Learned estimates of DFT results for materials that may not exist

When the LaScO3/PbZrO3 heterojunction grown on LaYO3(001) is calculated with an ML model of a dielectric-dependent hybrid + SOC (remark: this method failed a lab check), the conduction band offset Ec(second layer) − Ec(first layer) is -1.90 eV.